Within ML-r²SCAN with HSE06's shift, amorphous Y43Si40Mg17 oxide (remark: a learned potential made the glass; this method failed a lab check) is found to have a predicted Tauc gap of 6.1 eV.

Within ML-r²SCAN with HSE06's shift, a-Ge17Sb6Se51Te26 (remark: a learned potential made the glass; this method failed a lab check) is found to have a predicted Tauc gap of 1.2 eV.

amorphous Ge33Sb30S37 was studied in ML-r²SCAN with HSE06's shift (remark: a learned potential made the glass; this method failed a lab check), where its predicted Tauc gap equals 0.5 eV.

a-Ga20S23Se57 was studied in ML-r²SCAN with HSE06's shift (remark: a learned potential made the glass; this method failed a lab check), where its predicted Tauc gap equals 1.5 eV.

Within ML-r²SCAN with HSE06's shift, amorphous Si79B12Al6Ca3 oxide (remark: a learned potential made the glass; this method failed a lab check) is found to have a predicted Tauc gap of 7.6 eV.

Within ML-r²SCAN with HSE06's shift, amorphous Hf62Al27Ca11 oxide (remark: a learned potential made the glass; this method failed a lab check) is found to have a predicted Tauc gap of 5.7 eV.

Within ML-r²SCAN with HSE06's shift, a-Hf0.68La0.25Si0.07OxNy (N/(N+O) = 0.72) (remark: a learned potential made the glass; this method failed a lab check) is found to have a predicted Tauc gap of 3.0 eV.

a-Hf0.8Al0.1Sr0.1O1.85 was studied in ML-r²SCAN with HSE06's shift (remark: a learned potential made the glass; this method failed a lab check), where its predicted Tauc gap equals 5.6 eV.

a-Ti0.89Al0.11OxNy (N/(N+O) = 0.61) was studied in ML-r²SCAN with HSE06's shift (remark: a learned potential made the glass; this method failed a lab check), where its predicted Tauc gap equals 2.9 eV.

Within ML-r²SCAN with HSE06's shift, a-Al0.62Mg0.33Ti0.05O1.36 (remark: a learned potential made the glass; this method failed a lab check) is found to have a predicted Tauc gap of 4.6 eV.

a-As18Ge50Te32 was studied in ML-r²SCAN with HSE06's shift (remark: a learned potential made the glass; this method failed a lab check), where its predicted Tauc gap equals 0.4 eV.

a-Ge21Se15Te64 was studied in ML-r²SCAN with HSE06's shift (remark: a learned potential made the glass; this method failed a lab check), where its predicted Tauc gap equals 0.7 eV.

Within ML-r²SCAN with HSE06's shift, a-Nb10Sb43Se47 (remark: a learned potential made the glass; this method failed a lab check) is found to have a predicted Tauc gap of 0.9 eV.

Within ML-r²SCAN with HSE06's shift, a-As6Se65Te29 (remark: a learned potential made the glass; this method failed a lab check) is found to have a predicted Tauc gap of 0.9 eV.

Within ML-r²SCAN with HSE06's shift, a-As63S14Te23 (remark: a learned potential made the glass; this method failed a lab check) is found to have a predicted Tauc gap of 0.8 eV.

Within ML-r²SCAN with HSE06's shift, a-Hf0.61Ti0.36La0.03O1.985 (remark: a learned potential made the glass; this method failed a lab check) is found to have a predicted Tauc gap of 4.3 eV.

Within ML-r²SCAN with HSE06's shift, amorphous Al54Hf46 oxynitride with 35% N (remark: a learned potential made the glass; this method failed a lab check) is found to have a predicted Tauc gap of 4.0 eV.

a-Pb0.76Ge0.24O1.24 was studied in ML-r²SCAN with HSE06's shift (remark: a learned potential made the glass; this method failed a lab check), where its predicted Tauc gap equals 3.0 eV.

Within ML-r²SCAN with HSE06's shift, amorphous Zr52Si36Nb12 oxide (remark: a learned potential made the glass; this method failed a lab check) is found to have a predicted Tauc gap of 4.7 eV.

Within ML-r²SCAN with HSE06's shift, a-B0.57Si0.39K0.04O1.655 (remark: a learned potential made the glass; this method failed a lab check) is found to have a predicted Tauc gap of 8.0 eV.

Within ML-r²SCAN with HSE06's shift, a-Zr0.77Nb0.13Ba0.1O1.965 (remark: a learned potential made the glass; this method failed a lab check) is found to have a predicted Tauc gap of 4.7 eV.

amorphous Hf70Al30 oxynitride with 31% N was studied in ML-r²SCAN with HSE06's shift (remark: a learned potential made the glass; this method failed a lab check), where its predicted Tauc gap equals 3.8 eV.

Within ML-r²SCAN with HSE06's shift, a-Y0.8Ta0.12Hf0.08O1.66 (remark: a learned potential made the glass; this method failed a lab check) is found to have a predicted Tauc gap of 5.2 eV.

Within ML-r²SCAN with HSE06's shift, amorphous Zr57La43 oxide (remark: a learned potential made the glass; this method failed a lab check) is found to have a predicted Tauc gap of 5.2 eV.

Within ML-r²SCAN with HSE06's shift, amorphous La66Al34 oxynitride with 10% N (remark: a learned potential made the glass; this method failed a lab check) is found to have a predicted Tauc gap of 4.0 eV.

a-Te0.73Nb0.19Ta0.08O2.135 was studied in ML-r²SCAN with HSE06's shift (remark: a learned potential made the glass; this method failed a lab check), where its predicted Tauc gap equals 3.6 eV.

a-Al0.68Hf0.32OxNy (N/(N+O) = 0.5) was studied in ML-r²SCAN with HSE06's shift (remark: a learned potential made the glass; this method failed a lab check), where its predicted Tauc gap equals 3.9 eV.

Within ML-r²SCAN with HSE06's shift, a-Zr0.77Lu0.18Ti0.05O1.91 (remark: a learned potential made the glass; this method failed a lab check) is found to have a predicted Tauc gap of 4.7 eV.

a-B0.42Si0.33Y0.25OxNy (N/(N+O) = 0.06) was studied in ML-r²SCAN with HSE06's shift (remark: a learned potential made the glass; this method failed a lab check), where its predicted Tauc gap equals 6.0 eV.

amorphous Te73Y27 oxide was studied in ML-r²SCAN with HSE06's shift (remark: a learned potential made the glass; this method failed a lab check), where its predicted Tauc gap equals 3.7 eV.

a-Si0.79Sr0.21O1.79 was studied in ML-r²SCAN with HSE06's shift (remark: a learned potential made the glass; this method failed a lab check), where its predicted Tauc gap equals 6.6 eV.

Within ML-r²SCAN with HSE06's shift, a-Ge47S17Sb10Te26 (remark: a learned potential made the glass; this method failed a lab check) is found to have a predicted Tauc gap of 0.4 eV.